Rough figures, taken from calculations and perturbed at random.

In this work, the work of separation W$_{sep}$ for body-centered cubic potassium(110)/cubic nickel monoaluminide (110) at the approximate r2SCAN+rVV10 level is 1.19 J/m^2.
As for a pair made of a silicon-on-arsenic substitution and a carbon-on-arsenic substitution in zincblende GaAs (F$\bar{4}$3m), the association energy for neutral pair from neutral constituents (> 0 is attractive) with approximate HSE06 comes out at -0.43 eV.
The migration barrier for 3D diffusion obtained with approximate r2SCAN for zirconium interstitial migration in 3C-SiC (charge state +2) (remark: If the spin changes on the way, to 2 unpaired electrons, the barrier in r2SCAN could be as low as 1.84 eV) is 2.20 eV.
Estimated ΔE$_{c}$ (PbHf$_{0.75}$Ge$_{0.25}$O$_{3}$ relative to CaZrO$_{3}$) for a calcium zirconate/PbGe$_{0.25}$Hf$_{0.75}$O$_{3}$ heterostructure, pseudomorphic on BiScO$_{3}$(001) (remark: this method failed a lab check: barrier for electrons) (approximate dielectric-dependent hybrid with spin–orbit coupling): -1.89 eV.
For the association energy for neutral pair from neutral constituents (> 0 is attractive) of a pair made of a molybdenum-on-tungsten substitution and a chlorine-on-selenium substitution in 2H-WSe$_{2}$ (P6$_{3}$/mmc), approximate HSE06 yields 0.3 eV.
Approximate HSE06 | a pair made of a silicon-on-zirconium substitution and a niobium-on-zirconium substitution in m-ZrO$_{2}$ | charge-state transition level (0/−) referenced to the VBM | 4.1 eV
The entry for N substituting for As or P at the In$_{0.5}$Al$_{0.5}$As/InP(001) interface (1.43·10¹⁴ at./cm²) records the approximate HSE06 band offset shift (In$_{0.5}$Al$_{0.5}$As − InP) as -0.01 eV.
For ruthenium interstitial migration in rhombohedral TaLiO$_{3}$ (charge state +4, unpaired electrons: 2) (remark: In r2SCAN the search met a form with two or more host atoms on other elements' sites, 1.9 eV under the path's top), approximate r2SCAN gives the migration barrier for 3D diffusion as 2.9 eV.
The approximate PBE0 charge-state transition level (4+/3+) referenced to the VBM for a pair made of a nitrogen-on-oxygen substitution and a lithium-on-zinc substitution in ZnGaInO$_{4}$ (P2/m, alloy in an ordered configuration) (remark: Li_Zn–N_O(+4) has rearranged away from the named sites; Li_Zn–N_O(+4) may not be converged) is 1.14 eV.
In the approximate HSE06 description of a pair made of hydrogen at an interstitial site and a vacancy on the oxygen sublattice in periclase (MgO), the association energy for E$_{F}$ at the VBM (> 0 is attractive) is -0.72 eV.
Our approximate r2SCAN (VASP, on a learned potential's structure, coarse mesh) estimate of the ΔE$_{seg}$ per defect for a Σ13(510) grain boundary in Mo with substitutional S at the loose site is -1.0 eV.
For the charge-state transition level (2+/+) referenced to the VBM of Al on Hf's site next to Ta on Hf's site in HfZrO4 (Pc, an ordered alloy) (remark: the host may rearrange around Al_Hf–Ta_Hf(+2)), approximate PBE0 yields 0.46 eV.
Within approximate r2SCAN+rVV10 with HSE06 band edges, the ΔE$_{v}$ (Cs$_{2}$O relative to BaWO$_{4}$) for R-3m Cs2O(0001) on I41/a BaWO4(112) comes to about 5.23 eV.
The approximate r2SCAN+rVV10 with HSE06 band edges prediction for the ΔE$_{v}$ (PbZrO$_{3}$ relative to SrSnO$_{3}$) of Pbam PbZrO3(001) on Pnma SrSnO3(010) is 1.6 eV.
System: a pair made of a nitrogen-on-oxygen substitution and an aluminum-on-yttrium substitution in bixbyite Y$_{2}$O$_{3}$; functional: approximate HSE06; association energy for Al$_{Y}^{0}$ + N$_{O}^{2+}$ → (Al$_{Y}$–N$_{O}$)$^{2+}$ (> 0 is attractive): about 1.99 eV.
What does approximate HSE06 give for the metastable charge-state transition level (+/0) under the CBM of Ga on Al's site next to Ge on Al's site in α-Al2O3 (R-3c)? 2.00 eV.
Next is C-doped a-Ti$_{0.50}$Si$_{0.50}$/Si contact sample 7 (dopant on Si site 4, layer 2, coordination: 1 Ti + 4 Si), where approximate r2SCAN (Ansatz, unrelaxed) puts the segregation energy relative to the bulk at about 0.18 eV.
Approximate r2SCAN+rVV10 with HSE06 band edges puts the p-type Schottky barrier height for a trigonal platinum diselenide (0001) contact on cubic barium fluoride (111) (remark: this method failed a lab check: a barrier's change between two metals on one substrate) at 3.74 eV.
